Rough figures, taken from calculations and perturbed at random.

For the junction between Ge and Hg0.4375Zn0.4375Cd0.125S (substrate: Ge(110)), the barrier height for holes going from the first layer to the second layer expected from approximate HSE06+SOC is 1.39 eV.
Going by approximate r2SCAN+rVV10 with HSE06 band edges, the barrier height for holes going from the bottom layer to the top layer for the YOI/WSi2N4 vdW heterojunction (remark: this method failed a lab check: barrier for holes) should be 1.0 eV.
Applied to Si in place of Al, Ga or In at the interface of In0.5Al0.5P on In0.5Ga0.5P(001) (0.78×10¹⁴ per cm²), approximate DFT-r2SCAN gives the interfacial segregation energy relative to bulk In0.5Ga0.5P as 0.09 eV.
For Se in Ta at 600 K, the free energy change per solute atom on segregation from the bulk to grain boundaries expected from approximate DFT-r2SCAN is about -2.84 eV.
In approximate r2SCAN+rVV10 with HSE06 band edges, the barrier height for holes going from the film to the substrate associated with tetragonal SnO2(100) grown on cubic FeSi(100) is -2.2 eV.
[approximate DFT-HSE06] The binding energy of the complex for neutral pair from neutral constituents (positive if bound) for a pair made of B on the N site and B-site Mg in h-BN (No. 194) is about 3.54 eV.
In the approximate DFT-r2SCAN description of a pair made of N-site O and interstitial N in wurtzite AlN (No. 186) (remark: O_N–N_i(-2) has rearranged away from the named sites), the (0/2-) charge transition level above the VBM is 2.86 eV.
The ideal work of separation (W_sep) obtained with approximate r2SCAN+rVV10 for a film of tetragonal TaRu(110) on rhombohedral Y6WO12(10-11) (remark: this method failed a lab check: work of separation) is 2.90 J/m².
The segregation energy from bulk Si obtained with approximate DFT-r2SCAN for Te in place of Ge or Si at the interface of Si0.5Ge0.5 on Si(001) (1.69×10¹⁴ per cm²) (remark: the alloy is an ordered stand-in) is about 0.0 eV.
For a Σ9(114) molybdenum bicrystal with a substitutional oxygen impurity at the small-volume boundary site, we find the approximate r2SCAN (Ansatz, on a learned potential's structure, mesh ang: 32) segregation energy per point defect to be about -1.66 eV.
The entry for Pt interstitial migration in orthorhombic YF3 (q = +2) records the approximate DFT-r2SCAN E_m (3D, upper bound) as 2.35 eV.
The short answer is that the approximate r2SCAN+rVV10 with HSE06 band edges barrier height for electrons going from the bottom layer to the top layer for CdI2 on GaSe is about -0.2 eV.
Based on approximate HSE06+SOC, the barrier height for holes going from the first layer to the second layer for the junction between Ge0.0625Si0.9375 and Ge0.21875Si0.78125 (substrate: Si(001)) is estimated at about -0.27 eV.
For the interfacial segregation energy relative to bulk Si0.5Ge0.5 for substitutional C on Ge or Si sites at the Si0.5Ge0.5/Ge(001) interface (sheet concentration of 1.55×10¹⁴ atoms/cm²) (remark: the alloy is an ordered stand-in), the approximate DFT-r2SCAN value is about -0.1 eV.
Checked the approximate DFT-HSE06 barrier height for holes going from Al0.25Ga0.75As to GaAs for the Al0.25Ga0.75As/GaAs(001) heterojunction and got -0.2 eV.
In approximate r2SCAN+rVV10 with HSE06 band edges, the barrier height for holes going from the bottom layer to the top layer associated with the MoSe2/BiTeBr vdW heterojunction (remark: this method failed a lab check: barrier for holes) is -1.51 eV.
In the case of a pair made of O-site N and the O vacancy in α-quartz SiO2 (remark: N_O–v_O(+2) has rearranged away from the named sites; N_O–v_O(+1) has rearranged away from the named sites), the (2+/+) charge transition level below the CBM from approximate DFT-HSE06 is about 7.51 eV.
The approximate HSE06+SOC (Ansatz) ΔΦ_Bn for Se for Si in plane 2 (site 1, with 4 Si as neighbours) at a contact of amorphous Co0.50Si0.50 on Si, sample 2 is about -0.78 eV.
